# Surrogate-model predictions for real and hypothetical materials (not first-principles results)

Calculations on the lanthanum gallium bismuth oxide La8Ga7BiO24 (P-1) with ML-hybrid DFT (HSE06) yield a predicted VBM–CBM gap of 4.3 eV.

With ML-hybrid DFT (HSE06), we obtain for Cs2Be3Zn2Te2Se4 (R-3m) a predicted VBM–CBM gap of 2.6 eV.

With ML-HSEsol, we obtain for Ba24Pa8O47S (P1) a predicted VBM–CBM gap of 4.2 eV.

Calculations on ZnNiSc4O8 (R3m) with ML-hybrid DFT (HSE06) yield a predicted VBM–CBM gap of 4.7 eV.

With ML-G0W0 with spin-orbit coupling, we obtain for Ga5Al3Se12 (R3m) a predicted VBM–CBM gap of 1.9 eV.

With ML-hybrid DFT (HSE06), we obtain for Ce3Si2AgSe2S7 (Pna21) a predicted VBM–CBM gap of 3.1 eV.

With ML-PBE0, we obtain for the strontium calcium copper oxide Sr24Ca7CuO32 (R3m) a predicted VBM–CBM gap of 3.7 eV.

Calculations on Ba7Mn(O2)8 (Cm) with ML-PBE0 yield a predicted VBM–CBM gap of 3.3 eV.